These calculated values have been blurred a little, so none is exact

α-quartz SiO2 (space group P3221), F on O's site next to a vacancy of O by approximate hybrid DFT (HSE06) (remark: the host may rearrange around F_O(0)) -> E_bind (F(O)× + V(O)× -> (F(O)–V(O))×, energy released on pairing) 1.37 eV
GaN, pair made of a scandium dopant on a gallium site and a zinc dopant on a gallium site by approximate hybrid DFT (HSE06) -> E_bind (neutral defects, energy released on pairing) 0.36 eV
β-Ga₂O₃ (space group C2/m, #12), pair made of an aluminum dopant on a gallium site and a germanium dopant on a gallium site by approximate hybrid DFT (HSE06) -> E_bind (Fermi energy at mid-gap, energy released on pairing) 0.03 eV
GaAs, pair made of arsenic on the gallium site and a vacancy on the gallium sublattice by approximate hybrid DFT (HSE06) (remark: As_Ga–v_Ga can rearrange into a lower defect; v_Ga can rearrange into a lower defect) -> E_bind (As(Ga)• + V(Ga)′′′ -> (As(Ga)–V(Ga))′′, energy released on pairing) 0.54 eV
4H-SiC (space group P6₃mc, #186), pair made of a nitrogen dopant on a carbon site and silicon on the carbon site by approximate hybrid DFT (HSE06) -> E_bind (Fermi energy at mid-gap, energy released on pairing) 0.36 eV
monoclinic HfO2 (space group P21/c), F on O's site next to Sc on Hf's site by approximate hybrid DFT (HSE06) -> E_bind (neutral defects, energy released on pairing) 5.57 eV
Ge, pair made of a substitutional nitrogen dopant and a substitutional phosphorus dopant by approximate hybrid DFT (HSE06) -> E_bind (Fermi energy at mid-gap, energy released on pairing) 1.14 eV
beta-Si₃N₄, pair made of a boron dopant on a silicon site and a vacancy on the nitrogen sublattice by approximate hybrid DFT (HSE06) (remark: B_Si–v_N(-2) has rearranged away from the named sites) -> E_bind (B(Si)′ + V(N)′ -> (B(Si)–V(N))′′, energy released on pairing) -0.7 eV
Si, pair made of a substitutional carbon dopant and a substitutional sulfur dopant by approximate hybrid DFT (HSE06) -> E_bind (C(Si)× + S(Si)• -> (C(Si)–S(Si))•, energy released on pairing) 1.07 eV
theta-Al₂O₃, pair made of a nitrogen dopant on an oxygen site and a vacancy on the aluminum sublattice by approximate hybrid DFT (HSE06) (remark: N_O–v_Al can rearrange into a lower defect) -> E_bind (N(O)• + V(Al)× -> (N(O)–V(Al))•, energy released on pairing) 4.06 eV
monoclinic ZrO2 (space group P21/c), Hf on Zr's site next to interstitial O by approximate hybrid DFT (HSE06) -> E_bind (neutral defects, energy released on pairing) -0.22 eV
α-quartz GeO₂, oxygen divacancy by approximate hybrid DFT (HSE06) -> E_bind (Fermi energy at the conduction band edge, energy released on pairing) 0.48 eV
InP, pair made of a cadmium dopant on an indium site and an interstitial hydrogen atom by approximate hybrid DFT (HSE06) -> E_bind (neutral defects, energy released on pairing) 1.89 eV
cubic In₂O₃, pair made of a magnesium dopant on an indium site and a nitrogen dopant on an oxygen site by approximate hybrid DFT (HSE06) -> E_bind (Mg(In)′ + N(O)••• -> (Mg(In)–N(O))••, energy released on pairing) 2.31 eV
cubic Sc2O3 (space group Ia-3), N on O's site next to a vacancy of Sc by approximate hybrid DFT (HSE06) -> E_bind (N(O)•••• + V(Sc)× -> (N(O)–V(Sc))••••, energy released on pairing) 4.9 eV
tetragonal SrTiO3 (space group I4/mcm), La on Sr's site next to a vacancy of Ti by approximate hybrid DFT (HSE06) (remark: sensitive to the host's soft mode; the perfect host can distort, which the reference lacks; the host may rearrange around La_Sr–v_Ti(+1); La_Sr–v_Ti can rearrange into a lower defect; the host may rearrange around v_Ti(0); v_Ti can rearrange into a lower defect) -> E_bind (La(Sr)• + V(Ti)× -> (La(Sr)–V(Ti))•, energy released on pairing) -0.42 eV
AlN, pair made of a magnesium dopant on an aluminum site and a sulfur dopant on a nitrogen site by approximate hybrid DFT (HSE06) -> E_bind (Mg(Al)× + S(N)• -> (Mg(Al)–S(N))•, energy released on pairing) 0.34 eV
hafnon (HfSiO₄), pair made of an aluminum dopant on a silicon site and a fluorine dopant on an oxygen site by approximate hybrid DFT (HSE06) -> E_bind (Al(Si)′ + F(O)• -> (Al(Si)–F(O))×, energy released on pairing) 1.37 eV
zinc-blende GaP (space group F-43m), Te on P's site next to a vacancy of Ga by approximate hybrid DFT (HSE06) (remark: v_Ga can rearrange into a lower defect) -> E_bind (Te(P)• + V(Ga)′ -> (Te(P)–V(Ga))×, energy released on pairing) 1.15 eV
zinc-blende Si₀.₅Ge₀.₅, pair made of a tin dopant on a germanium site and an interstitial hydrogen atom, an ordered alloy by approximate hybrid DFT (HSE06) (remark: Sn_Ge(0) can rearrange into a lower defect) -> E_bind (Sn(Ge)× + Hᵢ′ -> (Sn(Ge)–Hᵢ)′, energy released on pairing) 0 eV
ZnGaInO₄ (space group P2/m, #10), pair made of an aluminum dopant on a zinc site and a lithium dopant on a zinc site, an ordered alloy by approximate hybrid DFT (HSE06) -> E_bind (Al(Zn)• + Li(Zn)′ -> (Al(Zn)–Li(Zn))×, energy released on pairing) 0.49 eV